Surrogate-model predictions

{"compound": "diamond cubic Si", "system": "complex of Pd substituting for Si and a F_i interstitial", "method": "ML-HSE06", "binding energy when E_F lies at the conduction band's bottom [eV]": 0.65}